# Surrogate-model predictions for possibly hypothetical materials

We ran ML-r2SCAN+U on Co2AlPtO6 in R3 (at 300 K) and found that its isochoric heat capacity is 3.06 MJ/(m³ K).

When La2(CN2)3 in R-3c (T = 300 K) is calculated with ML-DFT-r2SCAN, the isochoric heat capacity is 1.49 MJ/(m³ K).

We ran ML-DFT-r2SCAN on Mg4SnGe in R-3m (at 300 K) and found that its isochoric heat capacity is 1.61 MJ/(m³ K).

When Ca2CuUO6 in I4/m (T = 300 K) is calculated with ML-DFT-r2SCAN, the isochoric heat capacity is 2.64 MJ/(m³ K).

When RbNaW2O6F2 in Pban (T = 300 K) is calculated with ML-DFT-r2SCAN, the isochoric heat capacity is 2.17 MJ/(m³ K).

When In3ScP4 in R3 (T = 300 K) is calculated with ML-DFT-r2SCAN, the isochoric heat capacity is 1.51 MJ/(m³ K).

We ran ML-r2SCAN+rVV10 on CuNOF4 in C2/m (T = 300 K) and found that its isochoric heat capacity is 2.65 MJ/(m³ K).

When YHfSbO6 in P-31c (T = 300 K) is calculated with ML-DFT-r2SCAN, the isochoric heat capacity is 2.38 MJ/(m³ K).

We ran ML-DFT-r2SCAN on K9La3Y2Ta6O21 in P21/c (T = 300 K) and found that its isochoric heat capacity is 2.18 MJ/(m³ K).

When InAsSe3S in P1 (T = 300 K) is calculated with ML-r2SCAN+rVV10, the isochoric heat capacity is 1.40 MJ/(m³ K).

We ran ML-r2SCAN+U on Ca3W2O7 in Cc (T = 300 K) and found that its isochoric heat capacity is 2.56 MJ/(m³ K).

When Ga4TiO8 in C2/m (T = 300 K) is calculated with ML-DFT-r2SCAN, the isochoric heat capacity is 2.75 MJ/(m³ K).

We ran ML-DFT-r2SCAN on Ag2GaPmO4 in I-4 (T = 300 K) and found that its isochoric heat capacity is 2.37 MJ/(m³ K).

When Tm2O2(SiN2) in P-3m1 (T = 300 K) is calculated with ML-DFT-r2SCAN, the isochoric heat capacity is 2.43 MJ/(m³ K).

When RhAs2 (rhodium diarsenide) in C2 (T = 300 K) is calculated with ML-DFT-r2SCAN, the isochoric heat capacity is 2.16 MJ/(m³ K).

When ZnMn2SiO6 in R3 (at 300 K) is calculated with ML-r2SCAN+U, the isochoric heat capacity is 3.04 MJ/(m³ K).

We ran ML-r2SCAN+rVV10 on PdIn2SiSe6 in P-3m1 (T = 300 K) and found that its isochoric heat capacity is 1.58 MJ/(m³ K).

We ran ML-DFT-r2SCAN on Li2Zr6O13 in C2/m (at 300 K) and found that its isochoric heat capacity is 2.43 MJ/(m³ K).

When LiYSe2 in I-42d (T = 300 K) is calculated with ML-r2SCAN+rVV10, the isochoric heat capacity is 1.47 MJ/(m³ K).

We ran ML-DFT-r2SCAN on Sr4Pb3TiO12 in P-1 (T = 300 K) and found that its isochoric heat capacity is 2.49 MJ/(m³ K).

When SrAuO2 in C2/m (T = 300 K) is calculated with ML-DFT-r2SCAN, the isochoric heat capacity is 2.20 MJ/(m³ K).

We ran ML-r2SCAN+rVV10 on Cs2Zn2Bi2O in P63/mmc (at 300 K) and found that its isochoric heat capacity is 1.24 MJ/(m³ K).

When CaV8Fe4Cu5O32 in P-1 (at 300 K) is calculated with ML-r2SCAN+U, the isochoric heat capacity is 2.53 MJ/(m³ K).

When Rb2Co(C2O4)2 in Pnma (at 300 K) is calculated with ML-DFT-r2SCAN, the isochoric heat capacity is 1.84 MJ/(m³ K).